1. Ta2Ni3Ir3 (Pmmm): ML-DFT (r2SCAN) ε″ (interband, 1.5 eV) 37.0
2. CuSiSe3 (P21/m): ML-r²SCAN+rVV10 ε″ (interband, 1.5 eV) 2.88
3. Na2V9CuO3 (Pm): ML-DFT (r2SCAN) ε″ (interband, 1.5 eV) 22.6
4. MgYSi2 (R-3m): ML-DFT (r2SCAN) ε″ (interband, 1.5 eV) 20.1
5. SrIr4Bi (F-43m): ML-DFT (r2SCAN) ε″ (interband, 1.5 eV) 47.3
6. Nb3Fe4Ir3Ru3 (R-3): ML-DFT (r2SCAN) ε″ (interband, 1.5 eV) 37.9
7. LaIrSn (C2/m): ML-DFT (r2SCAN) ε″ (interband, 1.5 eV) 20.6
8. Mg3TiZn8 (P3m1): ML-DFT (r2SCAN) ε″ (interband, 1.5 eV) 40.9
9. Ca3Al2Ni4AsAu8 (P42mc): ML-DFT (r2SCAN) ε″ (interband, 1.5 eV) 21.6
10. PrSc5Zn2CoNi4 (P2): ML-DFT (r2SCAN) ε″ (interband, 1.5 eV) 24.3
11. CaMg6Ag6 (Immm): ML-DFT (r2SCAN) ε″ (interband, 1.5 eV) 10.6
12. YPdAl6 (P4/mmm): ML-DFT (r2SCAN) ε″ (interband, 1.5 eV) 30.9
13. ordered Zr0.5Ti0.5Co2 (F-43m): ML-DFT (r2SCAN) ε″ (interband, 1.5 eV) 39.6
14. Sc3Ti4Co6P3Ir12 (P6/mmm): ML-DFT (r2SCAN) ε″ (interband, 1.5 eV) 33.3
15. ErInP (P4/nmm): ML-r²SCAN+rVV10 ε″ (interband, 1.5 eV) 10.6
16. Nb5In3 (Cmmm): ML-DFT (r2SCAN) ε″ (interband, 1.5 eV) 29.8